N on O's site in Ba2Si3O8 in P21 was studied in an ML model of the study of a defect (r²SCAN, against HSE06's band edges) (remark: further charges may be stable), where its ΔEf of the defect at midgap under optimal growth conditions for its formation equals 1.5 eV.